Rough figures, taken from calculations and perturbed at random.

The approximate dielectric-dependent hybrid with spin–orbit coupling prediction for the electron barrier from the first layer into the second of the β-(Al0.75In0.25)2O3–β-Al0.75In0.5Ga0.75O3 heterointerface, pseudomorphic on β-Al0.75In0.5Ga0.75O3(010) is -0.78 eV.
When C on N's site next to Mg on B's site in BN (F-43m) is treated with approximate DFT-r2SCAN, the binding energy (positive if they attract) (C_N(0) + Mg_B(-1) → C_N–Mg_B(-1)) is 0.7 eV.
The table lists the approximate r²SCAN+rVV10 with HSE06 band edges conduction offset (film less substrate) for cubic iridium triphosphide (100) covered by cubic carbon(100) as 2.97 eV.
[approximate r²SCAN+rVV10 with HSE06 band edges] The electron barrier for tetragonal Ba4As2O(001) contacted by orthorhombic Ru2Si(010) (remark: this method failed a lab check: a barrier's change between two metals on one substrate) is about -0.2 eV.
For P for Si in plane 2 (site 1, with 4 Si as neighbours) at a contact of amorphous Hf0.50Si0.50 on Si, sample 4, approximate HSE06 with spin–orbit coupling gives the segregation energy from the bulk as -0.86 eV.
The approximate PBE0 value of the transition level above valence band (+2/+1) for Si_Al–V_Al in aluminum nitride (AlN) is 0.78 eV.
The approximate DFT-HSE06 prediction for the transition level above valence band (0/-2) of B on Si's site next to a vacancy of N in β-Si3N4 (P63/m) (remark: B_Si–v_N(-2) has rearranged away from the named sites) is about 4.82 eV.
Evaluating the activation energy of diffusion for diffusion of Co-site Nb via Co vacancies in cobalt (Co) (P63/mmc, no. 194, hcp) with approximate DFT-r2SCAN gives 2.84 eV.
The binding energy (positive if they attract) (between neutral defects) obtained with approximate DFT-HSE06 for Ga_Sn–Nb_Sn in rutile tin dioxide (P42/mnm, no. 136) is 3.0 eV.
The shift of the band offsets (Al0.5Ga0.5As less GaAs) that approximate DFT-HSE06 assigns to interfacial As-site P in the Al0.5Ga0.5As/GaAs(001) heterostructure (areal density 1.56 × 10¹⁴ cm⁻²) is about 0.02 eV.
The free energy of segregation to grain boundaries for a solid solution of beryllium in tungsten at a temperature of 800 K, according to approximate DFT-r2SCAN, is about -1.92 eV.
